Properties predicted by machine learning (not simulated directly).

Calculations on the AlAs0.6875P0.3125/In0.3125Ga0.6875P interface, coherently strained to (110)-oriented GaAs0.1875P0.8125 with ML-HSE06 + SOC (remark: this method failed a lab check) yield a hole barrier from the first layer into the second of -0.2 eV. Calculations on Ni4Ag3Au4O14 (Imma) with ML-r2SCAN+U yield a plasma frequency of 1.3 eV. Calculations on V_{Te}⁰ in Te5Ru2O12 (C2/m) (Te-rich) with ML-r2SCAN yield a defect formation energy of 1.3 eV. With ML-r2SCAN+rVV10, we obtain for CsTaSeO2 (Cmc21) an energy of formation of -2.3 eV per atom. Calculations on P-3m1 BaMg2As2(0001) on F-43m BP(110) with ML-r2SCAN+rVV10 with HSE06 band edges yield a valence offset (film less substrate) of 0.4 eV. Calculations on Ce3Ge3Cl2 (C2/m) with ML-r2SCAN+rVV10 yield a shear modulus of 35 GPa. With ML-r2SCAN, we obtain for Zr3Mn4Si4 (Immm) an estimated band gap of 0.0 eV. Calculations on Mg2Ag9Sn (P4/mmm) with ML-r2SCAN yield a shear modulus of 25 GPa. Calculations on Rb3PaH6Pt3Br35 (Ccc2) with ML-r2SCAN+rVV10 yield a mean electron mass of 6 electron masses. With ML-r2SCAN, we obtain for amorphous SiO2/HfO2 with an oxide layer of 75% Cs and 25% Lu (remark: a learned potential made the glass; this method failed a lab check; the HfO2 is largely crystalline) a threshold shift of -1.74 V. Calculations on V2O3(OH)2 (C2/m) with ML-r2SCAN+U yield an energy of formation of -2.0 eV per atom. Calculations on the (110) face of Sc3Al2Sn9Rh2 (Immm) with ML-r2SCAN yield a work function of 4.2 eV. Calculations on Os3Ni on amorphous Al2O3 with ML-r2SCAN (remark: a learned potential made the glass) yield a unrelaxed work of separation of 1.7 J/m². With ML-r2SCAN+rVV10 with HSE06 band edges, we obtain for monolayer PbI2 on Au(111) (remark: this method failed a lab check) an electron barrier of 0.3 eV. With ML-r2SCAN+rVV10 with HSE06 band edges, we obtain for LaRh(010)/lanthanum disilicate (011) (remark: this method failed a lab check) an electron barrier of 2.3 eV. Calculations on NaBeAsO4 (R3) with ML-DD-RSH-CAM with spin-orbit coupling yield an estimated band gap of 9.0 eV. Calculations on titanium ditelluride (0001)/hexagonal cadmium selenide (0001)A with ML-r2SCAN+rVV10 with HSE06 band edges (remark: this method failed a lab check) yield an electron barrier of 0.8 eV. Calculations on Ga14Se86 glass with ML-HSE06 (remark: a learned potential made the glass) yield an estimated gap without tail states of 1.9 eV. Calculations on vanadium diboride (10-11)/beryllium oxide (11-20) with ML-r2SCAN+rVV10 with HSE06 band edges (remark: this method failed a lab check) yield an electron barrier of 4.9 eV. With ML-r2SCAN+rVV10 with HSE06 band edges, we obtain for lithium sulfide (110) covered by indium phosphide (110) a valence offset (film less substrate) of 1.6 eV. Calculations on titanium aluminide (101) on a dimolybdenum nitride (101) substrate with ML-r2SCAN+rVV10 (remark: this method failed a lab check) yield a work of separation of 4.2 J/m². Calculations on the (010) face of Al2S3 (Imm2) (from the bulk band edges) with ML-HSE06 yield an ionization potential of 6.8 eV. Calculations on Ag_{i} in Ba5AgP3 (P63/mcm) with ML-r2SCAN with HSE06 band edges (remark: further charges may be stable) yield a transition level above valence band (+1/0) of 0.7 eV. With ML-r2SCAN+rVV10 with HSE06 band edges, we obtain for MgPSe3(0001) covered by rubidium hexachloroplumbate (111) a valence offset (film less substrate) of -1.2 eV. Calculations on BaAgSb(11-20) covered by zinc tin phosphide (110) with ML-r2SCAN+rVV10 with HSE06 band edges yield a valence offset (film less substrate) of -0.8 eV. With ML-r2SCAN, we obtain for NaTl2BiF6 (P21/c) an estimated band gap of 4.4 eV. Calculations on RhSb on top of Ga2AsP(001) with ML-r2SCAN with HSE06 band edges (remark: this method failed a lab check) yield an electron barrier of 1.2 eV. Calculations on amorphous As32Y12Se56 with an ML model of a learned potential yield a density of 4.5 g/cm³. With ML-r2SCAN+rVV10 with HSE06 band edges, we obtain for ZrIr3(110)/barium sulfide (100) (remark: this method failed a lab check) an electron barrier of 0.6 eV. Calculations on C6H14O2S2 (P-1) with ML-r2SCAN+rVV10 yield a bulk modulus of 12 GPa. Calculations on Mn5Cu2Ni3Sb10 (P-3m1) with ML-r2SCAN yield a shear modulus of 39 GPa. Calculations on Li3O (P21/m) with ML-r2SCAN yield an estimated band gap of 0.0 eV.